{"formula": "CaTiV₂O₈", "sg": "I-4m2", "case": "indium incorporated on the titanium sublattice", "xc": "ML-HSE06", "remark": "further charges may be stable", "acceptor level (−/0) above E_v [eV]": 0.6}
{"formula": "Hg₃BeTe₄", "sg": "I-42m", "case": "tellurium on the mercury site", "xc": "ML-r²SCAN+rVV10 with HSE06 band edges", "remark": "further charges may be stable", "acceptor level (−/0) above E_v [eV]": 0.9}